ML-r²SCAN predicts that Sc4Mo2C3S3 [P-3m1] has an estimated band gap of 0.0 eV.

ML-r²SCAN predicts that tetragonal Cr4C7N [I4_1md, no. 109] has an estimated band gap of 0.0 eV.

ML-r²SCAN gives IrRh4Ni5 [P4/mmm] an estimated band gap of 0.0 eV.

ML-GGA-PBEsol predicts that tetragonal Ca5Ag2Bi [I4/mcm, no. 140] has an estimated band gap of 0.0 eV.

ML-r²SCAN gives RbCrP2S7 [C2] an estimated band gap of 2.2 eV.

ML-r²SCAN predicts that orthorhombic Ba6Mg2MnGa6Cu4 [Fmmm, no. 69] has an estimated band gap of 0.0 eV.

ML-r²SCAN+rVV10 gives triclinic TaReO6 [P1, no. 1] an estimated band gap of 2.3 eV.

ML-r²SCAN predicts that orthorhombic LaAl10Ga2Pt9 [Pmm2, no. 25] has an estimated band gap of 0.0 eV.

ML-r²SCAN+rVV10 predicts that triclinic C32H20N4 [P-1, no. 2] has an estimated band gap of 2.4 eV.

ML-r²SCAN+D4 gives Sn2Po2Bi3 [R-3m] an estimated band gap of 0.0 eV.

ML-r²SCAN gives orthorhombic Ba2Pt8P [Amm2, no. 38] an estimated band gap of 0.0 eV.

ML-r²SCAN+U gives orthorhombic BeSiN2 [Pna2_1, no. 33] an estimated band gap of 5.7 eV.